ML-r2SCAN with HSE06's shift gives Sn0.12Sr0.09In0.09Se0.7 glass (remark: a learned potential made the glass; this method failed a lab check) an estimated Tauc gap of 1.3 eV.
ML-r2SCAN+rVV10 predicts that SrGeTe2 (space group #166) has a bulk modulus of 44 GPa.
ML-r2SCAN+rVV10 predicts that the cesium rubidium copper chloride CsRb2Cu2Cl7 (space group #139) has a plasma frequency of 1.7 eV.
ML-r2SCAN+U, with HSE06's ε∞ predicts that Mn2TeO6 (space group Pbcn) has a static dielectric constant of 15.
ML-r2SCAN on a learned potential's paths gives Sr vacancy migration in Sr3Y(CN2)2F5 (space group #8) (ion charge: 2, path: the easiest) a migration barrier of 0.9 eV.
an ML model of a dielectric-dependent hybrid + SOC gives β-Ga2O3/β-Al0.25Ga1.75O3 on β-Al0.5Ga1.5O3(−201) (remark: this method failed a lab check) a hole barrier from the first layer into the second of 0.0 eV.
ML-r2SCAN+rVV10 predicts that a neutral vacant Se site (Va_Se) in lithium mercury selenide LiHg3Se2 (space group #12) (selenium-rich environment) has a formation energy of 1.2 eV.
ML-r2SCAN+rVV10 gives the tin rhodium sulfide Sn8Rh3S (space group #166) a shear modulus of 29 GPa.
ML-HSE gives (NH4)2PbBiSe2F3 (space group #160) an estimated band gap of 2.4 eV.
ML-r2SCAN+rVV10 gives a film of Cd(0001) on VC(110) (remark: this method failed a lab check) a work of separation of 2.1 J/m².
ML-r²SCAN gives the (0001) facet of intermetallic Ti2Ta3 (space group #166) a work function of 3.5 eV.
ML-RPBE gives the (001) facet of intermetallic CrTi2Al5 (space group #139) an adsorption energy of H by RPBE of -0.3 eV.
ML-r2SCAN+rVV10 predicts that Sr2AuAt (space group R-3m) has an estimated band gap of 0.0 eV.
ML-HSE06 + SOC gives the Al0.625Ga0.375As–Zn0.6875Mg0.3125Se heterointerface, pseudomorphic on GaAs(001) (remark: this method failed a lab check) a hole barrier from the first layer into the second of 0.9 eV.
ML-r²SCAN gives the crystalline Au3Mn/ZrO2 interface, interfacial oxygen 4.5 nm⁻² (remark: a learned potential made the glass) a unrelaxed work of separation of 2.6 J/m².
ML-r2SCAN+rVV10 gives amorphous Hf44Al29La18Y9 oxide (remark: a learned potential made the glass) a formation energy of -3.6 eV/atom.